Values estimated by a neural network for possibly hypothetical materials:

ML-HSE run on RbTlBe2Cl6 (space group P-1) finished: predicted energy gap including spin-orbit interaction = 5.5 eV
ML-r²SCAN run on Ti₂CoIn₂PtAl₂ (space group No. 115) finished: predicted energy gap including spin-orbit interaction = 0.0 eV